Surrogate-model predictions.

Ag (111) (Fm-3m)/InSe (0001) (R3m) | ML-r2SCAN+rVV10 with HSE06 band edges (remark: this method failed a lab check) | n-SBH: -0.3 eV
TiN (100) (Fm-3m)/Bi12SiO20 (100) (I23) | ML-r2SCAN+rVV10 with HSE06 band edges (remark: this method failed a lab check) | n-SBH: 0.4 eV
TiSi (110) (Pnma)/C (110) (Fd-3m), lattice match 3 | ML-r2SCAN+rVV10 with HSE06 band edges (remark: this method failed a lab check) | n-SBH: 4.2 eV
C2/m NbAs2(20-1) on Pcca BiGaO3(001), fit 3 | ML-r2SCAN+rVV10 with HSE06 band edges (remark: this method failed a lab check) | n-SBH: 0.5 eV
Fm-3m Ag(100) on P21/c La2SiO5(10-1) | ML-r2SCAN+rVV10 with HSE06 band edges (remark: this method failed a lab check) | n-SBH: 2.7 eV
Im-3m Ta(110) on R-3m LiInSe2(10-14) | ML-r2SCAN+rVV10 with HSE06 band edges (remark: this method failed a lab check) | n-SBH: -0.2 eV
NbAs (101) (I4_1md)/Ba3V2O8 (0001) (R-3m) | ML-r2SCAN+rVV10 with HSE06 band edges (remark: this method failed a lab check) | n-SBH: 1.6 eV
Cu (100) (Fm-3m)/Ba3SiO5 (110) (I4/mcm) | ML-r2SCAN+rVV10 with HSE06 band edges (remark: this method failed a lab check) | n-SBH: 2.3 eV
Mo2C (010) (Pbcn)/HgCdO2 (100) (C2/m) | ML-r2SCAN+rVV10 with HSE06 band edges (remark: this method failed a lab check) | n-SBH: 0.0 eV
Fe3Si (110) (Fm-3m)/InP (110) (F-43m) | ML-r2SCAN+rVV10 with HSE06 band edges (remark: this method failed a lab check) | n-SBH: 0.1 eV
Pt2B (10-10) (P6_3/mmc)/Ca2V2O7 (001) (P-1) | ML-r2SCAN+rVV10 with HSE06 band edges (remark: this method failed a lab check) | n-SBH: 0.9 eV
TiAlN2 (001) (P4/mmm) [rock salt (100)]/SiSe2 (100) (Ibam) | ML-r2SCAN+rVV10 with HSE06 band edges (remark: this method failed a lab check) | n-SBH: 0.4 eV